Estimates from a network trained on simulations

crystal, symmetry, case, method, close anti-site pair energy [eV]
ScSi2, Cmcm, "Si_Sc–Sc_Si double antisite, charge: 0", ML-r2SCAN, 3.10
Ga2W, P-6m2, "W_Ga–Ga_W double antisite, charge: 0", ML-r2SCAN, 2.65